# Neural-network predictions for materials that may not exist (not first-principles results)

Q: What does ML-r²SCAN+rVV10 give for a tin(100)/Hf-terminated strontium hafnate (010) stack (remark: this method failed a lab check)?
A: The interfacial work of separation is 0.69 J/m^2.

Task: estimate the ML-r²SCAN+rVV10 result for GaScS3 [R3m, No. 160].
Answer: shear modulus μ 25.7 GPa

Task: estimate the ML-r2SCAN result for TiLiHF6 [P1, No. 1].
Answer: static dielectric constant κ 6.8

Q: What does ML-r2SCAN give for Bi2MoPb2F14 [C2/m]?
A: The hole effective mass mh* is 13.3 mₑ.

Task: estimate the ML-HSE06 result for the (121) facet of Zr2Ba3S7 [Imma, No. 74] (from the bulk band edges).
Answer: IP 5.60 eV

Q: What does ML-r²SCAN+rVV10, without spin-orbit coupling, averaged at 300 K give for PtCdTe2Cl2 [P-3m1, No. 164]?
A: The ⟨mh*⟩ is 1.07 mₑ.

Task: estimate the ML-r²SCAN+rVV10 result for BL ScCl3 (remark: this method failed a lab check).
Answer: work of adhesion 0.162 J/m^2

Task: estimate the ML-r²SCAN+rVV10 with HSE06 band edges result for an arsenic-on-gallium antisite defect in ordered In0.875Ga0.125As [F-43m, No. 216] (remark: further charges may be stable).
Answer: trap level Et − Ev (+/0) 0.35 eV

Task: estimate the ML-HSE06 + spin-orbit coupling result for an InGaAs (In fraction 0.5)/aluminum arsenide heterostructure, (001) orientation, at the in-plane lattice constant of GaSb (remark: this method failed a lab check).
Answer: conduction band offset Ec(second layer) − Ec(first layer) 0.70 eV

Q: What does ML-r²SCAN+rVV10 give for a neutral Au vacancy in Sc3Au2Se6 [I4/mmm] (Au-rich)?
A: The E_form is 0.16 eV.

Q: What does ML-HSE06 + spin-orbit coupling give for Al0.625Ga0.375N/In0.3125Al0.4375Ga0.25N on AlN(0001) (remark: this method failed a lab check)?
A: The valence band offset Ev(first layer) − Ev(second layer) is -0.71 eV.

Task: estimate the ML-r2SCAN result for the (001) surface of Ta2TeO3 [P4/mmm].
Answer: surface energy γ 0.24 J/m^2